Provenance: each value below was estimated by a machine-learned model emulating the named method, and none was calculated or measured. Some random noise has been added.

ML-HSE06 predicts the neutral-pair binding energy (positive when the pair is more stable than its separate neutral parts) for a defect pair in Ge with interstitial Mo next to Re occupying one Ge site to be 2.5 eV.
Method: ML-r2SCAN; property: interfacial segregation energy; structure: an interstitial Li atom at the buried interface of Pt2Ga3-covered Si(111) (remark: an idealized interface); value: about -0.80 eV.
The ML-HSE06 number for the binding energy of a pair of adjacent defects in InGaAs2 (P-4m2) comprising Bi substituting for As and the Cr_In substitutional defect (remark: all defects neutral) is 0.1 eV.
Q: What is the ML-HSE06 neutral-pair binding energy for a pair of adjacent defects in bixbyite Y2O3 comprising a single O vacancy and Nb at an interstitial site? A: about 1.95 eV.
Note on a film of In(101) on C-ended ζ-Fe2N-type W2C(110) with Cl at 5.0 atoms per nm² at the interface (remark: this method has passed no lab check, and failed one on pairs that react): relaxed adhesion energy (work per area to split the interface, minimized over which surface keeps the impurity) with ML-r2SCAN+rVV10 is 0.8 J/m².
ML-HSE06 predicts the pair binding strength (energy by which the neutral pair lies below its separate neutral constituents) for the 1NN complex of a single Co interstitial with one Re atom in place of a host B atom in bulk hexagonal BN to be 2.24 eV.
We report the ML-r2SCAN work of adhesion (energy per area to part the interface into relaxed surfaces, leaving the impurity where the energy is lower) for the interface between W(110) and tugarinovite-type WO2(111) containing 7.3e14 atoms/cm² of Mn (remark: not checked against measurements) as 2.2 J/m2.
The value we adopt for the ML-r2SCAN work of separation (relaxed, with the impurity staying on whichever surface gives the lower energy) of Pd(001) deposited over 3.3 atoms of O per square nanometre on TaN-ended TaN(10-11) (tungsten carbide structure) (remark: not checked against measurements) is 1.53 J/m2.
Here the film-substrate work of separation (including relaxation, with the impurity remaining on the surface where it is more stable) for Sn(100) bonded to rutile-type SnO2(101) with Cl at an areal density of 11.0 nm^-2 in between (remark: not checked against measurements) is given by ML-r2SCAN as 0.6 J/m².
Entry for an interface holding 6.1e14 atoms/cm² of C between Pd(111) and Mo2C(111) (ζ-Fe2N structure) (remark: this method has passed no lab check, and failed one on pairs that react): ML-r2SCAN+rVV10 relaxed work of separation = 3.1 J/m2.
In ML-r2SCAN, the bulk-to-interface transfer energy (dopant energy at the best interface site minus that in the semiconductor) associated with the Zn interstitial placed at the PdGe-on-Ge(111) interface (remark: an idealized interface) is -2.1 eV.
[ML-HSE06] The pairing energy (isolated neutral defects minus neutral pair, positive if bound) for the nearest-neighbour configuration of an interstitial Pt atom and one vanadium atom in an interstitial position in InP is 1.14 eV.
ML-HSE06 complex binding energy (sum of the two neutral formation energies minus that of the neutral pair) for P substituting for Si and substitutional Y on the Si site on neighbouring sites in SiGe (F-43m): 1.5 eV.
Question: For Co at an interstitial site and substitutional Sn on the Si site side by side in Si (Fd-3m), what is the association energy (energy released on pairing, with all species neutral) in ML-HSE06? Answer: 0.1 eV.
The ML-HSE06 pair binding energy for Be occupying one Sr site with a single O interstitial as its nearest neighbour in SrTiO3 (I4/mcm) (remark: all defects neutral) is about 0.79 eV.
System: Zr at a site normally held by La in the first coordination shell of Sb substituting for O in hexagonal La2O3; functional: ML-HSE06; binding energy (cost of moving the two defects far apart, all species neutral): 3.4 eV.
